Formula, Theory, Result
cubic CoAl2O4(110)/orthorhombic FeAs2(101), ML-r2SCAN+rVV10 with HSE06 band edges, valence band discontinuity ΔE_v (positive if higher in CoAl2O4) -1.71 eV
"cubic PbSe(110)/tetragonal CuGaSe2(110), fit 2", ML-r2SCAN+rVV10 with HSE06 band edges, valence band discontinuity ΔE_v (positive if higher in PbSe) 0.07 eV